These calculated values have been blurred a little, so none is exact

Q: What does approximate HSE give for substitutional C on the O site paired with substitutional F on the O site in HfZrO₄ (hafnium zirconium oxide) in No. 7 (an ordered alloy)?
A: The E_bind for Fermi energy at the conduction band edge (positive if bound) is -0.01 eV.

Q: What does approximate HSE give for substitutional S on the As site paired with substitutional Se on the As site in GaAs (gallium arsenide) (remark: the host may rearrange around S_As–Se_As(0))?
A: The E_bind for neutral defects (positive if bound) is 0.36 eV.

Q: What does approximate HSE give for substitutional Mg on the B site paired with substitutional O on the N site in h-BN in No. 194?
A: The E_bind for Fermi energy at the valence band edge (positive if bound) is 1.33 eV.

Q: What does approximate HSE give for a Te-site vacancy paired with a Te-site vacancy in ZnTe (zinc telluride) (remark: v_Te–v_Te can rearrange into a lower defect; v_Te can rearrange into a lower defect)?
A: The E_bind for (V_Te–V_Te)⁺² formed from V_Te⁰ + V_Te⁺² (positive if bound) is 0.61 eV.

Q: What does approximate HSE give for substitutional Ge on the La site paired with the O self-interstitial in A-type La₂O₃ (remark: some electrons of Ge_La–O_i(-5) may be the host's own; the host may rearrange around Ge_La–O_i(-5))?
A: The E_bind for Fermi energy at the conduction band edge (positive if bound) is -0.18 eV.

Q: What does approximate HSE give for C on P's site next to interstitial H in zinc-blende InP in F-43m?
A: The E_bind for (C_P–Hᵢ)⁰ formed from C_P⁻¹ + Hᵢ⁺¹ (positive if bound) is 1.33 eV.

Q: What does approximate HSE give for substitutional S on the O site paired with a Li interstitial defect in beta-Ga₂O₃ in No. 12?
A: The E_bind for (S_O–Liᵢ)⁺³ formed from S_O⁺² + Liᵢ⁺¹ (positive if bound) is -0.47 eV.

Q: What does approximate HSE give for a N interstitial defect paired with a N interstitial defect in 4H-SiC (remark: the host may rearrange around N_i–N_i(+2); N_i can rearrange into a lower defect)?
A: The E_bind for Fermi energy at mid-gap (positive if bound) is 2.55 eV.

Task: estimate the approximate HSE result for substitutional As paired with substitutional Ga in Si.
Answer: E_bind for Fermi energy at the conduction band edge (positive if bound) 0.41 eV

Q: What does approximate HSE give for Ge on Si's site next to a vacancy of Si in beta-Si3N4 in P63/m (remark: Ge_Si–v_Si(-4) may not be converged; Ge_Si–v_Si can rearrange into a lower defect; v_Si(-4) may not be converged; v_Si can rearrange into a lower defect)?
A: The E_bind for (Ge_Si–V_Si)⁻⁴ formed from Ge_Si⁰ + V_Si⁻⁴ (positive if bound) is 0.55 eV.

Q: What does approximate HSE give for N on O's site next to N on O's site in alpha-Al2O3 in R-3c?
A: The E_bind for (N_O–N_O)⁰ formed from N_O⁰ + N_O⁰ (positive if bound) is 1.21 eV.

Q: What does approximate HSE give for substitutional Mg on the Hf site paired with substitutional Sn on the Hf site in monoclinic HfO₂ in No. 14 (remark: the host may rearrange around Mg_Hf–Sn_Hf(+2); the host may rearrange around Mg_Hf(+2))?
A: The E_bind for Fermi level at the host's own trapped hole's level (positive if bound) is 0.09 eV.

Task: estimate the approximate HSE result for substitutional Ca on the Ga site paired with substitutional Zn on the Ga site in GaN (gallium nitride).
Answer: E_bind for neutral defects (positive if bound) 0.69 eV

Task: estimate the approximate HSE result for substitutional Nb on the Zr site paired with substitutional Sc on the Zr site in monoclinic ZrO₂ in No. 14.
Answer: E_bind for Fermi energy at the conduction band edge (positive if bound) -0.07 eV

Q: What does approximate HSE give for substitutional B on the Si site paired with a K interstitial defect in α-quartz SiO₂?
A: The E_bind for (B_Si–Kᵢ)⁺¹ formed from B_Si⁰ + Kᵢ⁺¹ (positive if bound) is 0.69 eV.

Task: estimate the approximate HSE result for substitutional Nb on the Sn site paired with substitutional Sb on the Sn site in tetragonal rutile SnO₂.
Answer: E_bind for neutral defects (positive if bound) -0.39 eV